Neural-network predictions for real and hypothetical materials:

Sc8Ga12FeSn12Bi in P-6m2 was studied in ML-DFT (r2SCAN), where its bulk modulus equals 69 GPa.
Within ML-DFT (r2SCAN), BaAuF₆ in #2 is found to have a bulk modulus of 46.5 GPa.
BaAl11 in I41/amd was studied in ML-DFT (r2SCAN), where its bulk modulus equals 70 GPa.
Within ML-DFT (r2SCAN), Y₅Ag₂In in #140 is found to have a bulk modulus of 58 GPa.
Within ML-DFT (r2SCAN), ScW2C3 in P63/mmc is found to have a bulk modulus of 308 GPa.
Within ML-DFT (r2SCAN), Al₂NbO₅ in #2 is found to have a bulk modulus of 217 GPa.
Sc4Ni3Ir in Pmmm was studied in ML-DFT (r2SCAN), where its bulk modulus equals 129 GPa.
N5MoSn2 in I4/mmm was studied in ML-DFT (r2SCAN), where its bulk modulus equals 173 GPa.